Surrogate-model predictions

Compound; Case; Method; Rate-limiting migration barrier [eV]
LaAlO3; S(i) carrying total charge -2, rhombohedral; ML-predicted r2SCAN; 1.32